## PSb3Te6 [R3m]
ML-r2SCAN+rVV10 results
Debye temperature from the first moment of the phonon density of states: 197 K